Task: estimate the ML-r²SCAN+rVV10 result for half-Heusler NdPdBi (110)/monoclinic CaGa₄O₇ (100).
Answer: interface dipole potential -0.9 eV

Q: What does ML-r²SCAN+rVV10 give for zircon-type HfSiO₄ (100)/cubic GaP (111)B?
A: The interface dipole potential is -0.5 eV.

Task: estimate the ML-r²SCAN+rVV10 result for orthorhombic Zn₂SnO₄ (101) [spinel (111)]/hexagonal AlN (101̄0).
Answer: interface dipole potential -1.1 eV

Q: What does ML-r²SCAN+rVV10 give for I4/mmm Sr4P2O(101) on Pm-3m SrTiO3(100)?
A: The interface dipole potential is -1.7 eV.

Task: estimate the ML-r²SCAN+rVV10 result for Fd-3m ZnGa2O4(110) on I41/a SrMoO4(112).
Answer: interface dipole potential 1.0 eV

Q: What does ML-r²SCAN+rVV10 give for cubic TiPtSn (110)/trigonal AlPO₄ (0001)?
A: The interface dipole potential is -1.3 eV.

Q: What does ML-r²SCAN+rVV10 give for cubic ZnSe (110)/trigonal MgBr₂ (0001)?
A: The interface dipole potential is 0.1 eV.

Q: What does ML-r²SCAN+rVV10 give for monoclinic Lu₂WO₆ (101)/tetragonal ZrO₂ (001), fit 2?
A: The interface dipole potential is -0.5 eV.

Task: estimate the ML-r²SCAN+rVV10 result for C2/m Sr2Ru3O10(10-1) on P-4m2 InGaSb2(001) [zincblende (100)].
Answer: interface dipole potential 1.3 eV

Q: What does ML-r²SCAN+rVV10 give for cubic ScF₃ (100)/monoclinic Ga₂O₃ (100)?
A: The interface dipole potential is 1.2 eV.

Q: What does ML-r²SCAN+rVV10 give for orthorhombic Ru₅Si₃ (100)/rhombohedral RbHoSe₂ (101̄4)?
A: The interface dipole potential is 1.2 eV.

Q: What does ML-r²SCAN+rVV10 give for cubic BaSe (100)/triclinic HfZrO₄ (001) [baddeleyite (001)]?
A: The interface dipole potential is -1.4 eV.